Estimates, from a fitted model

Take the ML-estimated energy gap of KGdSe2 to be 3.12 electronvolts.